Surrogate-model predictions for possibly hypothetical materials (not simulated directly)

[ML-r2SCAN with HSE06 band edges] HfRh3 on Si(111) (remark: this method failed a lab check): electron barrier = 0.60 eV
[ML-r2SCAN with HSE06 band edges] ErS in contact with diamond (001) (remark: this method failed a lab check; 4f levels left out): electron barrier = 4.58 eV
[ML-r2SCAN with HSE06 band edges] ScGe on Si(111) (remark: this method failed a lab check): electron barrier = 0.27 eV
[ML-r2SCAN with HSE06 band edges] NbH2 in contact with GaN (000-1) (remark: this method failed a lab check): electron barrier = 1.14 eV
[ML-r2SCAN with HSE06 band edges] Zr5Ge3 on ZnO(0001) (remark: this method failed a lab check): electron barrier = -0.77 eV
[ML-r2SCAN with HSE06 band edges] YPb3 in contact with InGaP2 (001) (remark: this method failed a lab check): electron barrier = 0.57 eV
[ML-r2SCAN with HSE06 band edges] VN in contact with AlN (10-10) (remark: this method failed a lab check): electron barrier = 3.02 eV
[ML-r2SCAN with HSE06 band edges] YZn12 on β-Ga2O3(001) (remark: this method failed a lab check): electron barrier = 0.25 eV
[ML-r2SCAN with HSE06 band edges] LaC2 on GaSb(110) (remark: this method failed a lab check): electron barrier = 0.22 eV
[ML-r2SCAN with HSE06 band edges] YSn3 in contact with AlGaN2 (0001) (remark: this method failed a lab check): electron barrier = 1.91 eV
[ML-r2SCAN with HSE06 band edges] Pd2B in contact with O-terminated diamond (001) (remark: this method failed a lab check): electron barrier = 2.85 eV
[ML-r2SCAN with HSE06 band edges] V3Pt in contact with InGaP2 (110) (remark: this method failed a lab check): electron barrier = 0.79 eV
[ML-r2SCAN with HSE06 band edges] Ni4B3 in contact with SiGe (001) (remark: this method failed a lab check): electron barrier = 0.68 eV
[ML-r2SCAN with HSE06 band edges] ScPd3 in contact with ZnO (000-1) (remark: this method failed a lab check): electron barrier = 0.08 eV
[ML-r2SCAN with HSE06 band edges] ZrIr2 in contact with ZnS (001) (remark: this method failed a lab check): electron barrier = 0.92 eV
[ML-r2SCAN with HSE06 band edges] Hf3Ge2 on Si(001), with segregated Ga (remark: this method failed a lab check): electron barrier = 0.29 eV